Machine-learning estimates, not calculations

{"compound": "monoclinic Ga₂O₃", "system": "Sn-Na pair (Sn_{Ga}–Naᵢ)", "method": "estimated DFT-HSE06", "association energy (neutral pair from neutral constituents, positive means attraction) [eV]": -0.27}
{"compound": "tetragonal SrTiO3", "space_group": "I4/mcm", "system": "interstitial Co next to interstitial Mn", "method": "ML-predicted DFT-HSE06", "remark": "shallow levels aren't counted", "charge-state transition level (+7/+6) referenced to the VBM [eV]": 0.67}
{"compound": "bixbyite Y₂O₃", "system": "Al-Cl pair (Al_{Y}–Cl_{O})", "method": "estimated DFT-HSE06", "association energy (Al_{Y}⁺² + Cl_{O}⁺² → (Al_{Y}–Cl_{O})⁺⁴, positive means attraction) [eV]": 0.7}
{"compound": "theta-Al₂O₃", "system": "C-Mn pair (C_{O}–Mnᵢ)", "method": "ML-predicted DFT-HSE06", "association energy (EF at the CBM, positive means attraction) [eV]": 0.65}
{"compound": "monoclinic HfO2", "space_group": "P21/c", "system": "As on O's site next to a vacancy of Hf", "method": "estimated DFT-HSE06", "remark": "shallow levels aren't counted", "charge-state transition level (-1/-2) referenced to the VBM [eV]": 3.26}
{"compound": "Si-I", "system": "Pd-Si pair (Pd_{Si}–Siᵢ)", "method": "ML-DFT-HSE06", "association energy (neutral pair from neutral constituents, positive means attraction) [eV]": 2.47}
{"compound": "4H-SiC", "space_group": "P63mc", "system": "Pd on Si's site next to a vacancy of C", "method": "ML-estimated DFT-HSE06", "remark": "shallow levels aren't counted", "charge-state transition level (-1/-2) referenced to the VBM [eV]": 2.5}
{"compound": "cubic AlAs", "space_group": "F-43m", "system": "Sᵢ migration, zinc-blende, q = -2", "method": "estimated DFT-r2SCAN", "migration barrier [eV]": 1.25}
{"compound": "zinc blende SiGe", "space_group": "F-43m", "system": "Al-P pair (Al_{Si}–P_{Ge}), ordered alloy structure", "method": "ML-estimated DFT-HSE06", "association energy (EF at the CBM, positive means attraction) [eV]": 0.73}
{"compound": "monoclinic ZrO2", "space_group": "P21/c", "system": "C on Zr's site next to In on Zr's site", "method": "estimated DFT-HSE06", "association energy (C_{Zr}⁺² + In_{Zr}⁰ → (C_{Zr}–In_{Zr})⁺², positive means attraction) [eV]": 1}
{"compound": "tetragonal HfSiO₄", "space_group": "I4₁/amd", "system": "Fe-Sc pair (Fe_{Si}–Sc_{Si})", "method": "estimated DFT-HSE06", "association energy (Fe_{Si}⁰ + Sc_{Si}⁻¹ → (Fe_{Si}–Sc_{Si})⁻¹, positive means attraction) [eV]": 0.24}
{"compound": "rhombohedral AlLaO₃", "system": "Sc-La pair (Sc_{La}–Laᵢ)", "method": "surrogate DFT-HSE06", "association energy (Sc_{La}⁰ + Laᵢ⁺¹ + 2 e⁻ → (Sc_{La}–Laᵢ)⁻¹, positive means attraction) [eV]": 1.34}
{"compound": "SnO", "space_group": "P4/nmm", "system": "Mn migration by the interstitial mechanism, tetragonal, charge 0", "method": "ML-DFT-r2SCAN", "migration barrier [eV]": 0.53}
{"compound": "tetragonal GeO₂", "space_group": "P4₂/mnm", "system": "Nᵢ migration, rutile, q = -3", "method": "ML-DFT-r2SCAN", "migration barrier [eV]": 1.78}
{"compound": "cubic InP", "space_group": "F-43m", "system": "B-Sb pair (B_{In}–Sb_{In})", "method": "ML-estimated DFT-HSE06", "remark": "shallow levels aren't counted", "charge-state transition level (+2/+1) referenced to the VBM [eV]": 0.78}
{"compound": "zinc-blende GaP", "space_group": "F-43m", "system": "Re on Ga's site next to interstitial Cu", "method": "surrogate DFT-HSE06", "association energy (Re_{Ga}⁺¹ + Cuᵢ⁺¹ → (Re_{Ga}–Cuᵢ)⁺², positive means attraction) [eV]": -0.01}
{"compound": "InGaZnO4", "space_group": "P2/m", "system": "Ag on Ga's site next to Sn on Ga's site, an ordered alloy", "method": "surrogate DFT-HSE06", "remark": "shallow levels aren't counted", "charge-state transition level (+2/+1) referenced to the VBM [eV]": 0.14}
{"compound": "cubic Sc₂O₃", "system": "Cu-H pair (Cuᵢ–Hᵢ)", "method": "estimated DFT-HSE06", "association energy (neutral pair from neutral constituents, positive means attraction) [eV]": 3.73}
{"compound": "wurtzite GaN", "system": "Cd-N pair (Cd_{Ga}–Nᵢ)", "method": "ML-DFT-HSE06", "association energy (Cd_{Ga}⁻¹ + Nᵢ⁺¹ → (Cd_{Ga}–Nᵢ)⁰, positive means attraction) [eV]": 0.84}
{"compound": "rutile TiO2", "space_group": "P42/mnm", "system": "Na on Ti's site next to Ni on Ti's site", "method": "ML-estimated DFT-HSE06", "remark": "shallow levels aren't counted", "charge-state transition level (-3/-5) under the CBM [eV]": 2.16}
{"compound": "hexagonal La₂O₃", "space_group": "P-3m1", "system": "Ta-Cu pair (Ta_{La}–Cuᵢ)", "method": "ML-DFT-HSE06", "association energy (Ta_{La}⁺² + Cuᵢ⁺² → (Ta_{La}–Cuᵢ)⁺⁴, positive means attraction) [eV]": 0.05}
{"compound": "NiSi2", "space_group": "Fm-3m", "system": "Ru migration by the vacancy mechanism, fluorite-type, on Si's site, paired with a vacancy of Si", "method": "estimated DFT-r2SCAN", "migration barrier [eV]": 2.17}
{"compound": "2H-WSe₂", "system": "Br-O pair (Br_{Se}–O_{Se})", "method": "surrogate DFT-HSE06", "association energy (neutral pair from neutral constituents, positive means attraction) [eV]": 0.09}
{"compound": "cubic CdTe", "space_group": "F-43m", "system": "Zrᵢ migration, zinc-blende, q = +4", "method": "surrogate DFT-r2SCAN", "migration barrier [eV]": 1.55}